Estimates, from a fitted model

# ML-estimated elastic constant C12 [GPa]; ML-estimated volume per atom [Å³]; ML-estimated linear thermal expansion coefficient [10⁻⁶/K]; ML-estimated Debye temperature Θ_D [kelvins]; ML-estimated formation energy [eV/atom]
Cd2Ge 38.1, 22.7, 18.5, 230, 0.01
Co₀.₀₄Ni₀.₉₆ intermetallic 149, 10.93, 13.0, 470, -0.01
Ca4Ge6WO18 65, 13.01, 7.0, 410, -2.44
ZrSeO4 36.2, 14.55, 10.3, 340, -2.33
ZrHg₂ intermetallic 78, 20.7, 15.1, 200, -0.29
La₂TaIn₁₀ intermetallic 44.1, 25.1, 16.0, 210, -0.36
DySbO₄ 67, 12.74, 6.7, 420, -2.69
AgCoO₁.₉₈S₀.₀₈ 102, 11.21, 7.8, 360, -1.00
AlTmTeO₆ 129, 11.49, 5.7, 520, -2.69
Al0.8Co6.32Ni0.616W0.264 (space group Pm-3m) 154, 11.49, 11.3, 450, -0.12
Ta₀.₉₅P₀.₀₅Se₂ 43.6, 21.9, 11.6, 200, -0.88
F₂ 3.57, 15.15, 44.1, 160, -0.22
thulium copper oxide (Tm₁.₆Cu₀.₄O₃) 112, 12.60, 9.3, 390, -3.35
Mn₂.₉Co₀.₁Fe₀.₉ intermetallic 78, 12.30, 14.9, 430, -0.05
ScI3 7.9, 38.3, 24.7, 130, -1.40
praseodymium thulium titanium oxide (Pr₄Tm₂Ti₄O₁₇) 119, 12.51, 9.8, 470, -3.65